Estimates, from a fitted model

For each compound: ML-estimated highest phonon frequency [cm-1]; ML-estimated shear modulus [gigapascals]; ML-estimated volume per atom [Å³/atom]; ML-estimated heat of formation [eV/atom]; ML-estimated melting point [K]
calcium mercury fluoride CaHgF4 is 380, 25.8, 13.82, -2.88, 1100
zirconium niobium carbide ZrNb3C4 is 630, 196, 11.45, -0.82, 3600
Sr4Ir2RuWO12 is 800, 52, 12.45, -2.21, 1900
lanthanum osmium oxide La2Os2O7 is 670, 68, 12.85, -2.41, 1900
lead sodium vanadium oxide Pb3NaV2O8 is 910, 23.8, 15.41, -1.95, 1200
FeHoS3 is 360, 37.9, 19.15, -1.45, 1500
barium tantalum zinc sulfide Ba3Ta2ZnS9 is 430, 27.4, 23.9, -1.69, 1500
LuFeAsO is 510, 50, 15.23, -1.88, 1800
TiPtO3 is 690, 74, 10.92, -2.03, 1600
Ca2CuTeO6 is 750, 58, 11.79, -2.16, 1700
calcium iridium platinum oxide CaIr0.4Pt0.6O3 is 670, 64, 11.35, -1.87, 1700
LaSbS3 is 330, 22.7, 24.6, -1.39, 1300
Ba14Sb3Br12N3O11 is 950, 15.6, 26.2, -2.34, 1200
barium yttrium iron oxide Ba2YFeO5 is 700, 46.9, 16.46, -2.95, 2100
cesium zinc oxide CsZnO2 is 730, 20.1, 18.89, -1.48, 1200
PbI0.72Br0.28F is 290, 12.6, 25.4, -1.55, 780
cesium rhodium oxide CsRhO2 is 710, 20.1, 20.6, -1.24, 1400
silver manganese tin sulfide Ag2MnSnS4 is 350, 15.6, 23.4, -0.51, 1100
manganese silver germanide Mn3Ag4Ge4 is 250, 33.8, 16.71, -0.02, 950
lithium yttrium tin sulfide LiY3SnS7 is 420, 29.0, 21.1, -1.82, 1500
Yb3Si3As7 is 410, 32.5, 21.9, -0.73, 1400
CsBrCl6 is 420, 4.09, 30.9, -0.69, 320
FeGePd is 260, 43.4, 13.99, -0.30, 1100
LiBr0.26Cl0.74 is 230, 19.5, 18.32, -2.04, 840